## CuRh4AlS8 (space group F-43m)
ML-hybrid DFT (HSE06) results
predicted bandgap energy: 1.69 eV

## P4/nmm BaHCl(001) on Fm-3m LiF(100)
ML-r²SCAN+rVV10 with HSE06 band edges results
valence band discontinuity ΔE_v (positive if higher in BaHCl): 3.34 eV

## CoHfNiBi glass (atomic ratio Co:Hf:Ni:Bi = 72:14:9:5)
ML-DFT (r2SCAN) results
remark: a learned potential made the glass
mass density (ρ): 10.52 g/cc

## UTlFr2Cl6 (space group #225)
ML-r²SCAN+U results
average electron effective mass: 0.78 m0

## CaSi7 (space group Fm-3m), (111) surface
ML-RPBE results
DFT (RPBE) adsorption energy for C*: 2.73 eV

## Li2CoSn3O8 (space group P-1)
ML-r²SCAN+U results
hole effective mass m_h*: 9.3 m0

## GeAsSe glass (atomic ratio Ge:As:Se = 13:12:75)
ML-r²SCAN+rVV10 results
remark: a learned potential made the glass
mass density (ρ): 4.24 g/cc

## Al–Sn–In–O glass (18.4 at.% Al, 12 at.% Sn, 7.1 at.% In and 62.4 at.% O)
ML-DFT (r2SCAN) results
remark: a learned potential made the glass
static relative permittivity ε_r: 12.1

## NiZn7O8 (space group #8)
ML-r²SCAN+U and HSE06 results
static dielectric constant ε_0: 8.6

## Hf–Al–P–O glass (18.1 at.% Hf, 12.9 at.% Al, 3.8 at.% P and 65.2 at.% O)
ML-r²SCAN+rVV10 results
remark: a learned potential made the glass
energy of formation from the elements: -3.41 eV per atom

## LaScO3/BaxCa1−xSnO3 (x = 0.5) interface, pseudomorphic on BaTiO3(001)
an ML model of a dielectric-dependent hybrid + SOC results
remark: this method failed a lab check
conduction band discontinuity ΔE_c (positive if higher in Ba0.5Ca0.5SnO3): -2.85 eV

## Pd7Si2P (space group I4/mmm)
ML-DFT (r2SCAN) results
ΔE_f: -0.57 eV per atom

## Ag3Sc/amorphous Al2O3 interface, interfacial oxygen 2 nm⁻²
ML-DFT (r2SCAN) results
remark: a learned potential made the glass
work of separation with slabs frozen at the interface geometry: 2.72 J/m2

## amorphous Sb85Y15 oxide
an ML model of a learned potential results
mass density (ρ): 4.52 g/cc

## ZnSr2Sb2 (space group #72), (130) facet
ML-DFT (r2SCAN) results
ionization energy: 3.23 eV

## Sc6Y2Si8Se7S21 (space group #5)
ML-DD-RSH-CAM with spin-orbit coupling results
predicted bandgap energy: 3.22 eV